Crystal; Space group; Theory; R2SCAN gap with the coupling [eV]
K2NaBiCl6; Fm-3m; ML-r2SCAN + SOC; 3.30
marrite (AgPbAsS₃); -; ML-r2SCAN + SOC; 1.35
Ra₂LaNbO₆; P2₁; ML-r2SCAN + SOC; 3.66
AgGaTeS; I2₁2₁2₁; ML-r2SCAN + SOC; 0.98
K₄H₁₆C₈Se₂O₁₃; C2/c; ML-r2SCAN + SOC; 3.88
KSeH; P2₁/m; ML-r2SCAN + SOC; 3.14
Be₄V₂O₉; P-3c1; ML-r2SCAN + SOC; 2.05
Zr₂Sc₃As₉Se₂₆; P2₁/m; ML-r2SCAN + SOC; 0.60